Crystal & Functional & Remark & Result \\
\hline
amorphous SiTiSrON (30.3 at.% Si, 2.4 at.% Ti, 2.1 at.% Sr, 60.6 at.% O and 4.6 at.% N) & ML-DFT-r2SCAN & a learned potential made the glass & estimated band gap E$_{g}$ including band-tail states 2.8 eV \\
amorphous Sb28Te72 & ML-r2SCAN+D3 & a learned potential made the glass & estimated E$_{gap}$ (excl. tail states) 0.9 eV \\
amorphous S-As-Ge (41 at.% As and 14 at.% Ge, balance S) & ML-r2SCAN+D3 & a learned potential made the glass & estimated E$_{gap}$ (excl. tail states) 1.8 eV \\
amorphous silicon scandium aluminum titanium oxide (Sc/(Si+Sc+Al+Ti) = 0.23, Al/(Si+Sc+Al+Ti) = 0.19, Ti/(Si+Sc+Al+Ti) = 0.07) & ML-DFT-HSE06 & a learned potential made the glass & estimated band gap E$_{g}$ including band-tail states 4.9 eV \\
amorphous Se-Sb-Si-S-Ge (19 at.% Sb, 13 at.% Si, 11 at.% S and 10 at.% Ge, balance Se) & ML-DFT-HSE06 & a learned potential made the glass & estimated E$_{gap}$ (excl. tail states) 2.2 eV \\
amorphous silicon tantalum aluminum oxide (Ta/(Si+Ta+Al) = 0.42, Al/(Si+Ta+Al) = 0.07) & ML-DFT-r2SCAN & a learned potential made the glass & estimated band gap E$_{g}$ including band-tail states 3.9 eV \\
amorphous Ge33Si24Se43 & ML-DFT-HSE06 & a learned potential made the glass & estimated E$_{gap}$ (excl. tail states) 1.9 eV \\
amorphous Te-Sb-Ge-Si (32 at.% Sb, 10 at.% Ge and 9 at.% Si, balance Te) & ML-DFT-HSE06 & a learned potential made the glass & estimated E$_{gap}$ (excl. tail states) 1.3 eV \\